{"compound": "C9H12Cl2N4", "space_group": "P-1, no. 2", "method": "ML-r2SCAN+rVV10", "E_f [eV atom⁻¹]": -0.1}
{"compound": "amorphous Ti35Zn65", "method": "ML-r2SCAN meta-GGA", "remark": "a learned potential made the glass", "formation energy E_f [eV atom⁻¹]": -0.1}
{"compound": "a-(ZnO)0.542(SnO2)0.417(Ga2O3)0.042", "method": "ML-r2SCAN+rVV10", "remark": "a learned potential made the glass", "mass density [g/cc]": 6.1}
{"compound": "La2NpInSbO10", "space_group": "I41/a", "method": "ML-r2SCAN meta-GGA", "m_h* [mₑ]": 21}